Estimates for ideal, clean interfaces

Compound & Method & Remark & Work of separation [J/m²] \\
\hline
Nb(110) on Ta-ended Ta2AlC(0001) (211 MAX structure) & surrogate r²SCAN+rVV10 & this method has passed no lab check, and failed one on pairs that react & 5.3 \\
P4/mbm Nb3Si2(110) on Pmmn ruthenium diboride (110) & surrogate r²SCAN+rVV10 & - & 4.5 \\
P63/mmc nickel arsenide (10-10) on Fd-3m YNi2(110) & surrogate r²SCAN+rVV10 & - & 3.2 \\
P63mc aluminum nitride (11-20) on R-3 MgPdF6(01-12) & surrogate r²SCAN+rVV10 & - & 2.3 \\